# Surrogate-model predictions (not simulated directly)

Task: estimate the ML-r2SCAN+U result for Ca9Mn3Be2Cr4O20 (C2/m, no. 12).
Answer: valence-band hole effective mass 8.1 m₀

Q: What does ML-r²SCAN give for Cd2PoSe (I-42d, no. 122)?
A: The valence-band hole effective mass is 0.62 m₀.

Task: estimate the ML-r2SCAN+U+rVV10 result for Tl2Ni(H2P2O7)2·2H2O (P-1, no. 2).
Answer: valence-band hole effective mass 7.9 m₀

Task: estimate the ML-r²SCAN result for ZnTiO3 (Pnma, no. 62).
Answer: valence-band hole effective mass 2.07 m₀

Q: What does ML-r2SCAN+rVV10 give for Zn2SbN3 (Cc, no. 9)?
A: The valence-band hole effective mass is 1.10 m₀.

Task: estimate the ML-r²SCAN result for K2Ac2Ti3O10 (Cmmm, no. 65).
Answer: valence-band hole effective mass 3.3 m₀

Q: What does ML-r2SCAN+rVV10 give for Si7H5BrClNRu2 (P1, no. 1)?
A: The valence-band hole effective mass is 3.01 m₀.

Q: What does ML-r2SCAN+rVV10 give for CsBaPaS4 (I4mm, no. 107)?
A: The valence-band hole effective mass is 1.04 m₀.

Task: estimate the ML-r2SCAN+rVV10 result for Mg14H21N3OSe (P-1, no. 2).
Answer: valence-band hole effective mass 5.8 m₀

Q: What does ML-r²SCAN give for RhAs2 (P21/c, no. 14)?
A: The valence-band hole effective mass is 0.37 m₀.

Q: What does ML-r2SCAN+rVV10 give for AlGaAg2Sn2Se8 (P-1)?
A: The valence-band hole effective mass is 1.35 m₀.

Q: What does ML-r2SCAN+rVV10 give for Cs2Rb4BiSb (P-6m2, no. 187)?
A: The valence-band hole effective mass is 2.27 m₀.